Properties predicted by machine learning for possibly hypothetical materials (not calculations).

Calculations on Sr2SnSe2S2 [P2_1/m, monoclinic] with ML-r²SCAN + spin-orbit coupling yield an energy separation of the spin-split conduction bands of 0 meV. With ML-r²SCAN + spin-orbit coupling, we obtain for MgCdF4 [C2/m, monoclinic] an energy separation of the spin-split conduction bands of 0 meV. With ML-r²SCAN + spin-orbit coupling, we obtain for ZnNiN3 [C2/m] an energy separation of the spin-split conduction bands of 0 meV. Calculations on Cs2KLuCl6 [Fm-3m, cubic] with ML-r²SCAN + spin-orbit coupling yield an energy separation of the spin-split conduction bands of 0 meV. With ML-r²SCAN + spin-orbit coupling, we obtain for Sc2Te2Se [R-3m, rhombohedral] an energy separation of the spin-split conduction bands of 0 meV. With ML-r²SCAN + spin-orbit coupling, we obtain for Bi2TeSe2 [R3m, rhombohedral] an energy separation of the spin-split conduction bands of 115 meV. With ML-r²SCAN + spin-orbit coupling, we obtain for KCaRuO3(OH) [P21/c] an energy separation of the spin-split conduction bands of 0 meV. Calculations on CsTlAl2Br8 [R-3, rhombohedral] with ML-r²SCAN + spin-orbit coupling yield an energy separation of the spin-split conduction bands of 0 meV.